# Properties predicted by machine learning for real and hypothetical materials

When YAg on ZnTe(001) is calculated with ML-r²SCAN with HSE06 band edges (remark: this method failed a lab check), the electron injection barrier is 0.69 eV. We ran ML-r²SCAN with HSE06 band edges on ScGa on diamond(111) (remark: this method failed a lab check) and found that its electron injection barrier is 4.00 eV.